Values estimated by a neural network for materials that may not exist

[ML-HSE06 with spin–orbit coupling] In0.875Al0.125As0.1875P0.8125/InP interface, strained to GaAs (001) (remark: this method failed a lab check): electron barrier from the first layer into the second = -0.09 eV
[ML-HSE06 with spin–orbit coupling] InGaAs (31.25% In)/AlP interface, strained to InP (001) (remark: this method failed a lab check): electron barrier from the first layer into the second = 0.22 eV
[ML-HSE06 with spin–orbit coupling] GaP/In0.125Al0.875As0.9375P0.0625 interface, strained to In0.25Ga0.75P (110) (remark: this method failed a lab check): electron barrier from the first layer into the second = -0.42 eV
[ML-HSE06 with spin–orbit coupling] InAsSb (62.5% Sb)/In0.3125Al0.375Ga0.3125As interface, strained to InAs (110) (remark: this method failed a lab check): electron barrier from the first layer into the second = -0.15 eV
[ML-HSE06 with spin–orbit coupling] In0.125Ga0.875Sb/In0.25Al0.75As on InAs(001) (remark: this method failed a lab check): electron barrier from the first layer into the second = 0.04 eV
[ML-HSE06 with spin–orbit coupling] In0.125Al0.125Ga0.75Sb/In0.8125Al0.1875P0.625Sb0.375 interface, strained to InAs (001) (remark: this method failed a lab check): electron barrier from the first layer into the second = -0.31 eV
[ML-HSE06 with spin–orbit coupling] GaAsSb (25% Sb)/AlAsP (12.5% P) interface, strained to GaAs (001) (remark: this method failed a lab check): electron barrier from the first layer into the second = -0.02 eV
[ML-HSE06 with spin–orbit coupling] In0.25Ga0.75As0.1875P0.8125/AlGaP (31.25% Al) interface, strained to Al0.5Ga0.5P (001) (remark: this method failed a lab check): electron barrier from the first layer into the second = -0.11 eV
[ML-HSE06 with spin–orbit coupling] AlGaSb (12.5% Al)/InGaSb (6.25% In) interface, strained to GaAs (001) (remark: this method failed a lab check): electron barrier from the first layer into the second = -0.02 eV
[ML-HSE06 with spin–orbit coupling] AlAs0.125P0.875/In0.5Ga0.5P on GaAs(110) (remark: this method failed a lab check): electron barrier from the first layer into the second = 0.31 eV
[ML-HSE06 with spin–orbit coupling] ZnCdSe (43.75% Zn)/CdSe interface, strained to Zn0.25Cd0.75Se (001) (remark: this method failed a lab check): electron barrier from the first layer into the second = -0.26 eV
[ML-HSE06 with spin–orbit coupling] Zn0.8125Mg0.1875Se0.1875Te0.8125/In0.875Ga0.125As on InAs(001) (remark: this method failed a lab check): electron barrier from the first layer into the second = -1.38 eV